Estimates, from a fitted model

For each compound: ML-estimated band gap [eV]; ML-estimated elastic modulus E [GPa]; ML-estimated bulk modulus K [GPa]; ML-estimated Debye characteristic temperature [K]
Mo0.3Se2W0.7 is 1.59 87 48 241
SrZn0.1Hg0.9SnS4 is 2.66 46.8 37 212
Si0.95Au0.05 is 0.66 135 100 500
Zn0.96Mn0.04Te is 2.29 58 50 219
TlSbTeS is 0.68 30.9 26 143
Mn3Sc2Cu2Se2O5 is 2.07 108 100 327
As0.74P0.26 is 0.23 59 34 246
Gd0.8O5Te2Ti2Y1.2 is 0.56 88 65 290
CdMg4Te5 (F-43m) is 2.82 33.5 39 181
CdBi2O3.84B0.16 is 2.72 64 59 222
KSb0.25As0.75P2S6 is 2.73 24.1 18 211
BaZrP2O8 is 5.76 97 58 409
Al2FeS4 is 1.93 78 59 366
NaGaSi1.4Ge0.6O6 is 5.97 167 120 606
Bi2Tl3Cl9 (P-3m1) is 2.93 22.5 20 135
Hf2In2O7 is 4.40 241 200 461
Cd0.84Hg0.16S is 1.91 47.9 59 203
KLaDy0.1S1.9 is 3.38 62 43 268
Ca0.1MnCu0.9P2O7 is 2.36 104 80 458
Zr0.9Sc0.1O1.9174 (P42/nmc) is 5.44 211 190 542
PdCl2O6 is 2.38 22.9 15 200
BiAgW2O8 is 2.93 98 90 286
Sn2MgNa4Se6 is 1.98 39.2 29 209
RbSr2Sb3S10 is 2.07 35.7 25 209
Rb1.2Cs0.8PtI6 is 1.28 15.2 13 105
K3Ga3Ge7S15.2Se4.8 is 2.91 38.0 26 233
PtLi2SrO4 is 2.11 118 90 380
Pd0.14Ru0.86S1.96 (Pa-3) is 1.09 249 180 485
CoScCu0.97Ni0.03N3 (Cmcm) is 0.59 173 160 466
Ba2MgP1.92As0.08 is 1.32 55 40 240
ErAs2BiO8 (I41/amd) is 3.83 130 120 371
Bi0.4Dy0.6VO4 (I41/amd) is 2.76 115 120 359